These calculated values have been blurred a little, so none is exact

approximate HSE06 run on anatase TiO2, interstitial H directly beside substitutional N on the O site (remark: the host may rearrange around N_O–H_i(+8); N_O–H_i(+8) may not be converged; N_O–H_i(+6) may not be converged) finished: +8/+6 thermodynamic level (from VBM) = 1.46 eV
approximate HSE06 run on sapphire (Al2O3), nearest-neighbour pair of the C-on-O substitution and the C_O substitutional defect (remark: C_O–C_O(+8) may not be converged; C_O–C_O(+6) may not be converged; the host may rearrange around C_O–C_O(+8); a level of C_O–C_O may be missing) finished: thermodynamic +8/+6 level above the valence band = 0.52 eV
approximate HSE06 run on diamond (C), interstitial C directly beside Al substituting for C finished: 0/-1 level relative to the VBM = 2.74 eV
approximate HSE06 run on silicon, Ga substituting for Si next to a Cr interstitial finished: transition level for +1/0 relative to the VBM = 0.88 eV
approximate HSE06 run on bixbyite Sc2O3, fluorine atom occupying an oxygen site next to fluorine on the oxygen site finished: -1/-2 level relative to the VBM = 5.88 eV
approximate HSE06 run on baddeleyite-type HfO2, Sn_Hf-Y_Hf pair finished: (0/-1) level measured from the valence band maximum = 0.54 eV
approximate HSE06 run on α-quartz SiO2, As at a Si site next to P substituting for Si (remark: the host may rearrange around As_Si–P_Si(0); the host may rearrange around As_Si–P_Si(-2)) finished: ε(0/-2) − E_V = 7.28 eV
approximate HSE06 run on beta-Si3N4 [P63/m], Si substituting for N paired with an O atom at an interstitial site (remark: Si_N–O_i can rearrange into a lower defect) finished: -1/-3 level, VBM-referenced = 5.02 eV
approximate HSE06 run on Si2N2O [Cmc21], complex of a vacant silicon site and interstitial hydrogen (remark: the host may rearrange around v_Si–H_i(+1); the host may rearrange around v_Si–H_i(-1)) finished: transition level above valence band (+1/-1) = 1.98 eV
approximate HSE06 run on Hf0.5Zr0.5O2 in hafnia's polar orthorhombic form, with Hf and Zr in alternate (001) planes, nearest-neighbour configuration of Si occupying one Hf site and the Si_Hf substitutional defect (remark: some electrons of Si_Hf–Si_Hf(-2) may be the host's own) finished: energy of the 0/-2 transition above the valence band top = 4.46 eV
approximate HSE06 run on hexagonal La2O3, 1NN complex of one N atom in place of a host O atom with the La monovacancy (remark: the host may rearrange around N_O–v_La(0)) finished: ε(+1/0) above the valence band maximum = 2.62 eV
approximate HSE06 run on β-Ga2O3, carbon at an oxygen site paired with zinc replacing a gallium atom finished: +3/0 charge-state transition energy above the VBM = 3.46 eV
approximate HSE06 run on germanium, single Ge vacancy in the first coordination shell of one Al atom in place of a host Ge atom (remark: Al_Ge–v_Ge(-2) may not be converged) finished: position of the -2/-3 level above the VBM = 0.56 eV
approximate HSE06 run on zinc-blende GaP [F-43m], sulfur replacing a phosphorus atom paired with a vacancy on the phosphorus site (remark: S_P–v_P(-1) can rearrange into a lower defect; the host may rearrange around S_P–v_P(-1); S_P–v_P(-2) can rearrange into a lower defect; S_P–v_P can rearrange into a lower defect) finished: energy of the -1/-2 transition above the valence band top = 2.27 eV
approximate HSE06 run on cubic BN, complex of silicon replacing a boron atom and a Si_B substitution finished: thermodynamic charge transition level (+2/+1) from the valence band = 3.67 eV
approximate HSE06 run on wurtzite BeO, single B atom replacing Be next to substitutional B on the Be site (remark: the host may rearrange around B_Be–B_Be(-4); B_Be–B_Be(-4) may not be converged) finished: (-2/-4) level measured from the valence band maximum = 7.78 eV
approximate HSE06 run on monoclinic ZrO2, nearest-neighbour configuration of a single Mg atom replacing Zr and one Mg atom in place of a host Zr atom finished: transition level above valence band (-2/-4) = 2.55 eV
approximate HSE06 run on fluorite CaF2, interstitial F next to interstitial F finished: transition level above valence band (+1/0) = 1.02 eV
approximate HSE06 run on zircon-type HfSiO4, substitutional aluminum on the silicon sublattice paired with nitrogen in place of one oxygen atom finished: E(-1/-2) − E_VBM = 3.04 eV
approximate HSE06 run on crystalline InGaZnO4, with Ga and Zn ordered in rows, V_Zn defect in the first coordination shell of N substituting for O (remark: N_O–v_Zn(-3) can rearrange into a lower defect; N_O–v_Zn can rearrange into a lower defect; at or just beyond a band edge in HSE06) finished: energy of the -2/-3 transition above the valence band top = 3.46 eV
approximate HSE06 run on 4H-SiC, C_Si-F_C pair finished: ε(0/-1) − E_V = 3.01 eV